| crystal | symmetry | functional | estimated energy band gap [eV] |
|---|---|---|---|
| La2Rh2AsPO2 | P4mm | ML-HSE | 0.00 |